crystal; space group; system; theory; remark; result
cubic SiC2N4(100)/hexagonal BeO(10-10) interface; -; -; ML-r²SCAN+rVV10 with HSE06 band edges; -; valence band lineup (SiC2N4 measured from BeO) 1.6 eV
Ti5Ge2Si; #140; (101)-oriented surface; ML-DFT-r2SCAN; -; vacuum work function 3.8 eV
Sr2CaI6; #62; V(Sr) migration, ion charge: 2, path: the easiest; ML-r²SCAN+rVV10 on a learned potential's paths; -; migration energy 1.0 eV
Co3Fe2; #166; (0001)-oriented surface; ML-DFT-r2SCAN; -; vacuum work function 4.2 eV
ordered CdSe0.25S0.75; #31; Cu interstitial defect; an ML model of the study of a defect (r²SCAN, against HSE06's band edges); further charges may be stable; defect formation energy at mid-gap under the most favorable growth conditions 0.6 eV
WSb3Ta8N8H20F24; P-1; -; ML-r²SCAN+rVV10; -; shear modulus 16 GPa
VPt3; Pm-3m; Pt and V on each other's sites, charge: 0; ML-DFT-r2SCAN; -; energy cost of swapping two nearby atoms 1.1 eV
hexagonal SrAg5(10-10) with a cubic CaS(100) overlayer, fit 4; -; -; ML-r²SCAN+rVV10; this method failed a lab check; ideal work of separation 0.8 J m⁻²